Surrogate-model predictions

compound  symmetry  case  theory  remark  result
baddeleyite (ZrO2)  -  complex of As incorporated on the O sublattice and La incorporated on the Zr sublattice (AsO–LaZr)  surrogate HSE06 hybrid DFT  -  binding energy (positive if they attract) (As_O(-1) + La_Zr(-1) → As_O–La_Zr(-2)) -0.03 eV
zinc blende SiC  -  complex of a vacancy on the C sublattice and Ni at an interstitial site (V_C–Ni_i)  surrogate HSE06 hybrid DFT  -  binding energy (positive if they attract) (v_C(+2) + Ni_i(0) → v_C–Ni_i(+2)) 1.18 eV
alpha-Al2O3  -  complex of Be incorporated on the Al sublattice and Br incorporated on the O sublattice (BeAl–BrO)  ML-estimated HSE06 hybrid DFT  -  binding energy (positive if they attract) (Be_Al(-1) + Br_O(+1) → Be_Al–Br_O(0)) 1.49 eV
wurtzite GaN  -  complex of In incorporated on the Ga sublattice and Sr incorporated on the Ga sublattice (InGa–SrGa)  ML-HSE06 hybrid DFT  -  binding energy (positive if they attract) (In_Ga(0) + Sr_Ga(-1) → In_Ga–Sr_Ga(-1)) -0.07 eV
monoclinic HfO2  P21/c, no. 14  complex of Mg incorporated on the Hf sublattice and Re incorporated on the Hf sublattice (MgHf–ReHf)  estimated HSE06 hybrid DFT  -  binding energy (positive if they attract) (between neutral defects) 4.77 eV
wurtzite AlN  P63mc, no. 186  complex of Mg incorporated on the Al sublattice and C at an interstitial site (Mg_Al–C_i)  ML-predicted HSE06 hybrid DFT  -  binding energy (positive if they attract) (Fermi level at mid-gap) 0.64 eV
β-Si3N4  P63/m, no. 176  complex of O incorporated on the N sublattice and Na at an interstitial site (O_N–Na_i)  ML-predicted HSE06 hybrid DFT  shallow levels aren't counted  transition level above valence band (0/-2) 4.44 eV
β-Ga2O3  C2/m, no. 12  complex of a Ga self-interstitial and a Ga self-interstitial (Ga_i–Ga_i)  surrogate HSE06 hybrid DFT  shallow levels aren't counted  transition level above valence band (+6/+4) 2.83 eV
diamond (C)  -  complex of Ga at a substitutional site and S at a substitutional site (GaC–SC)  surrogate HSE06 hybrid DFT  -  binding energy (positive if they attract) (Fermi level at mid-gap) 2.52 eV
InGaZnO4  P2/m  Lu on In's site next to Te on O's site, an ordered alloy  ML-estimated HSE06 hybrid DFT  -  binding energy (positive if they attract) (Lu_In(0) + Te_O(0) → Lu_In–Te_O(0)) 0.07 eV
rock salt MgO  -  complex of As incorporated on the O sublattice and H at an interstitial site (As_O–H_i)  surrogate HSE06 hybrid DFT  -  binding energy (positive if they attract) (As_O(0) + H_i(+1) → As_O–H_i(+1)) 0.78 eV
ZnTe  F-43m, no. 216  Sb–vacancy pair moving on the Zn sublattice, zinc-blende, q = -1  estimated r2SCAN meta-GGA  -  migration barrier 1.49 eV
cubic Sc2O3  Ia-3, no. 206  complex of Ca incorporated on the Sc sublattice and vanadium at an interstitial site  surrogate HSE06 hybrid DFT  -  binding energy (positive if they attract) (Ca_Sc(-1) + vanadium_i(+2) → Ca_Sc–vanadium_i(+1)) 0.78 eV
SrTiO3  I4/mcm, no. 140  N_i diffusion, tetragonal, q = +5  estimated r2SCAN meta-GGA  -  migration barrier 1.35 eV
zinc blende GaAs  -  complex of Cd incorporated on the Ga sublattice and Mo incorporated on the Ga sublattice (CdGa–MoGa)  estimated HSE06 hybrid DFT  -  binding energy (positive if they attract) (Cd_Ga(-1) + Mo_Ga(0) → Cd_Ga–Mo_Ga(-1)) 0.09 eV
wurtzite ZnO  P63mc  Mo on Zn's site next to P on O's site  estimated HSE06 hybrid DFT  shallow levels aren't counted  transition level below conduction band (+1/0) 0.12 eV
zinc blende BN  -  complex of Br incorporated on the N sublattice and Y incorporated on the B sublattice (BrN–YB)  surrogate HSE06 hybrid DFT  -  binding energy (positive if they attract) (Br_N(+1) + Y_B(0) → Br_N–Y_B(+1)) 0.72 eV
diamond cubic Si  Fd-3m, no. 227  complex of F at an interstitial site and vanadium at an interstitial site  surrogate HSE06 hybrid DFT  -  binding energy (positive if they attract) (between neutral defects) 1.82 eV
AlAs  F-43m  Pd migration by the interstitial mechanism, zinc-blende, charge +2  ML-estimated HSE06 hybrid DFT  -  migration barrier 0.7 eV
2H-WSe2  P63/mmc, no. 194  complex of F incorporated on the Se sublattice and K at an interstitial site (F_Se–K_i)  surrogate HSE06 hybrid DFT  shallow levels aren't counted  transition level above valence band (+2/+1) 0.42 eV
α-BeO  -  complex of Ti incorporated on the Be sublattice and a vacancy on the O sublattice (TiBe–VO)  ML-HSE06 hybrid DFT  -  binding energy (positive if they attract) (Ti_Be(+1) + v_O(+1) → Ti_Be–v_O(+2)) 1.89 eV
Ru  P63/mmc, no. 194  Y–vacancy pair moving on the Ru sublattice, hcp  estimated r2SCAN meta-GGA  -  migration barrier 2.58 eV
rutile SnO2  -  complex of Ge incorporated on the Sn sublattice and Li incorporated on the Sn sublattice (GeSn–LiSn)  ML-HSE06 hybrid DFT  -  binding energy (positive if they attract) (between neutral defects) 0.62 eV
rutile GeO2  P42/mnm, no. 136  complex of C incorporated on the Ge sublattice and Sb incorporated on the Ge sublattice (CGe–SbGe)  estimated HSE06 hybrid DFT  -  binding energy (positive if they attract) (between neutral defects) 0.49 eV
ordered Hf0.5Zr0.5O2  Pc, no. 7  complex of Sr incorporated on the Hf sublattice and a vacancy on the Hf sublattice (SrHf–VHf), alloy in an ordered configuration  ML-predicted HSE06 hybrid DFT  -  binding energy (positive if they attract) (between neutral defects) 1.74 eV
tungstenite (WS2)  P63/mmc, no. 194  complex of C incorporated on the S sublattice and Te incorporated on the S sublattice (CS–TeS)  surrogate HSE06 hybrid DFT  shallow levels aren't counted  transition level above valence band (-1/-2) 1.39 eV
cubic Y2O3  Ia-3  Mg on Y's site next to Nb on Y's site  ML-estimated HSE06 hybrid DFT  -  binding energy (positive if they attract) (Mg_Y(-1) + Nb_Y(+2) → Mg_Y–Nb_Y(+1)) 0.77 eV
SiO2  P3221, no. 154  P–vacancy pair moving on the O sublattice, α-quartz, q = +1  estimated HSE06 hybrid DFT  -  migration barrier 4.06 eV
zinc blende InP  F-43m, no. 216  complex of Ga incorporated on the P sublattice and Ta incorporated on the In sublattice (GaP–TaIn)  estimated HSE06 hybrid DFT  shallow levels aren't counted  transition level above valence band (+1/0) 0.51 eV
TaN  P-6m2, no. 187  Y–vacancy pair moving on the N sublattice, WC-type  ML-estimated r2SCAN meta-GGA  -  migration barrier 4.72 eV
Cu2O  Pn-3m  interstitial H next to interstitial K  surrogate HSE06 hybrid DFT  shallow levels aren't counted  transition level below conduction band (+1/0) 1.23 eV
GaP  F-43m, no. 216  F_i diffusion, zinc-blende, q = +1  ML-estimated r2SCAN meta-GGA  -  migration barrier 1.53 eV